Surrogate-model predictions

| formula | functional | remark | interfacial work of separation [J/m2] |
|---|---|---|---|
| RuB2(001) on Tm2O2S(01-11) | estimated r2SCAN+rVV10 | this method failed a lab check: work of separation | 1.71 |
| MgAu(111) on Co2MnAl(111) | estimated r2SCAN+rVV10 | - | 2.85 |
| SrSn(001) on BeO(11-20) | estimated r2SCAN+rVV10 | this method failed a lab check: work of separation | 0.37 |
| P63/mmc Ti2GaN(0001) on I4/mcm Hf2Si(211) | estimated r2SCAN+rVV10 | - | 4.31 |